Estimated by a model fitted to DFT

Calculations on a K₃OI (100) (Pm-3m)/Si₃Ge (112) (P-4m2) [diamond structure (110)] stack with surrogate r2SCAN+rVV10 yield a separation work of 1.76 J/m².
Calculations on a W (110) (Pm-3n)/ScB₂ (10-11) (P6/mmm) stack with surrogate r2SCAN+rVV10 yield a separation work of 4.24 J/m².
With surrogate r2SCAN+rVV10, we obtain for Ti-terminated Ti₃AlC₂ (0001) (312 MAX structure) covered by Rh (111) (remark: this method has passed no lab check, and failed one on pairs that react) an ideal work of separation (W_sep) of 5.96 J/m².
Calculations on Fd-3m YRh2(100) on Fm-3m CeO2(110) with surrogate r2SCAN+rVV10 (remark: this method failed a lab check: work of separation) yield a separation work of 2.36 J/m².
Calculations on a TaP (001) (I4₁md)/HfSe₂ (0001) (P-3m1) stack with surrogate r2SCAN+rVV10 (remark: this method failed a lab check: work of separation) yield a separation work of 2.02 J/m².
Calculations on a MnPt (001) (P4/mmm)/Mg (10-10) (P6₃/mmc) stack with surrogate r2SCAN+rVV10 yield a separation work of 2.78 J/m².
Calculations on a ZrGe₂ (010) (Cmcm)/MnTiO₃ (01-12) (R-3) stack with surrogate r2SCAN+rVV10 (remark: this method failed a lab check: work of separation) yield a separation work of 2.25 J/m².
Calculations on an YTaO₄ (010) (P2/c)/KI (110) (Fm-3m) stack with surrogate r2SCAN+rVV10 yield a separation work of 0.32 J/m².